Surrogate-model predictions

When N on O's site next to N on O's site in monoclinic HfO2 (space group P21/c) is calculated with estimated HSE06 hybrid DFT (remark: shallow levels aren't counted), the (3+/2+) defect level above the top of the valence band is 2.03 eV.

When Ag on C's site next to K on C's site in 4H-SiC (space group P63mc) is calculated with ML-estimated HSE06 hybrid DFT (remark: shallow levels aren't counted), the (2-/3-) defect level above the top of the valence band is 2.86 eV.